Machine-learning estimates for materials that may not exist

crystal, symmetry, method, result
intermetallic Pd6In, #166, ML-DFT (r2SCAN), volume-specific absorption cross-section σ_abs/V of a small sphere in H₂O (400–700 nm) 19.2 μm²/μm³
Si24H30N8O6S2, #2, ML-r2SCAN+rVV10 shifted to the HSE06 gap, n at 589 nm 1.93